Approximate values from a learned model for real and hypothetical materials (not calculations)

ML-r²SCAN+rVV10 predicts that Ra8Hg4Sn3Bi (space group Pm-3m) has a shear modulus of 15.7 GPa.